Estimates for ideal, clean interfaces

a Mg3NF3(100)/TaRuSb(110) junction was studied in estimated r2SCAN+rVV10, where its work of separation equals 1.12 J/m².
Within estimated r2SCAN+rVV10, a Ti5Te4(110)/α-W(110) junction is found to have a work of separation of 2.38 J/m².
Pnma PtSi(100) on Cmce Ga(001) was studied in estimated r2SCAN+rVV10, where its work of separation equals 2.08 J/m².
Within estimated r2SCAN+rVV10, a Ta2Ni(101)/SrP(10-10) junction (remark: this method failed a lab check: work of separation) is found to have a work of separation of 2.92 J/m².